Rough figures, taken from calculations and perturbed at random.

For reference, the approximate r²SCAN (0 0 1) in-plane migration barrier for Cu diffusing interstitially in rhombohedral LiTaO3 (R3c, No. 161, singly positive) is about 0.90 eV.
Approximate r²SCAN association energy (Hf_{La}^+ + H_{i}^+ -> (Hf_{La}-H_{i})^2+, positive = bound) for the Hf–H complex (Hf_{La}–H_{i}) in hexagonal La2O3: about 0.51 eV.
The approximate r²SCAN number for the dopant energy on the Ge lattice site in the second Ge atomic layer from the interface, relative to the primary interface site of Mg in place of Ge or Si at the interface of Si0.5Ge0.5 on Ge(001) (1.55×10¹⁴ per cm²) (remark: the alloy is an ordered stand-in) is about 0.03 eV.
The barrier to migration in the [0 1 0] direction obtained with approximate HSE for Mn diffusing interstitially in ordered crystalline InGaZnO4 (P2/m, No. 10, triply positive, unpaired electrons: 4) (remark: In r2SCAN a form with the displaced host atom further from the guest, or the host further rearranged, lies up to 0.1 eV below the lowest compact form) is about 1.27 eV.
For Zr diffusing interstitially in zinc-blende ZnTe (F-43m, No. 216, doubly positive, unpaired electrons: 2) (remark: The search reached its limit of time before it had tried every likely hop, so a lower path is likelier than usual; If the spin changes on the way, to 0 unpaired electrons, the barrier in r2SCAN could be as low as 1.25 eV), the approximate r²SCAN 3D migration barrier is about 1.8 eV.
The approximate r2SCAN+rVV10 with HSE06 band edges data give the conduction-band edge of WSe2 above that of BiTeI for WSe2 on BiTeI as 1.4 eV.
Checked the approximate r²SCAN upper limit of the migration energy for three-dimensional diffusion for Ge migration by the vacancy mechanism in TiSi2 (Fddd, C54, on Si's site, paired with a vacancy of Si) and got 0.66 eV.
The short answer is that the approximate HSE association energy (neutral pair from neutral constituents, positive = bound) for the As–P complex (As_{Ge}–P_{Ge}) in diamond-cubic Ge is about 0.3 eV.
With exchange and correlation described by approximate r²SCAN, the (0/2−) charge transition level above the VBM for Be on B's site next to C on B's site in BN (F-43m) is about 4.8 eV.
Turning to the Zn–Zn complex (Zn_{Ga}–Zn_{Ga}) in monoclinic InGaZnO4 (P2/m, No. 10, atomically ordered alloy), the approximate HSE association energy (neutral pair from neutral constituents, positive = bound) amounts to 0.18 eV.
Next is Si0.84375Ge0.15625/Si0.96875Sn0.03125 on Si(110), where approximate HSE06+SOC puts the conduction-band edge of Si0.96875Sn0.03125 above that of Si0.84375Ge0.15625 at about 0.09 eV.
Question: For the As impurity occupying Si site 13 in the amorphous Ti0.50Si0.50 contact film on Si (sample 6, neighbouring atoms: 6 Ti and 2 Si), what is the dopant segregation energy referenced to the bulk in approximate r2SCAN (VASP, relaxed)? Answer: about -0.60 eV.
Next is amorphous Si0.6Y0.4O1.8 on monolayer MoSe2 (remark: a learned potential made the glass; this method failed its lab check), where approximate r2SCAN with hybrid band edges puts the valence-edge offset (barrier for holes) at about 3.31 eV.
Approximate r²SCAN | substitutional Al on Ge or Si sites at the Si0.5Ge0.5/Ge(001) interface (0.78×10¹⁴/cm²) (remark: the alloy is an ordered stand-in) | dopant segregation energy (interface minus Ge bulk) | 0.00 eV
With approximate HSE, the association energy (neutral pair from neutral constituents, positive = bound) for the F–O complex (F_{O}–O_{i}) in bixbyite Y2O3 (remark: the host may rearrange around F_O–O_i(0)) is 3.23 eV.
The approximate r2SCAN+rVV10 data give the unrelaxed work of adhesion for monolayer WSSe (Se side down) on Sb(01-12) as about 0.02 J m-2.
We consider GaSe on antimonene (remark: this method failed a lab check: barrier for holes), for which the approximate r2SCAN+rVV10 with HSE06 band edges valence-band edge of antimonene above that of GaSe is about 1.36 eV.
For the (0 0 1) in-plane migration barrier for Ru diffusing interstitially in hexagonal BN (P63/mmc, No. 194, doubly positive), the approximate r²SCAN value is about 2.67 eV.
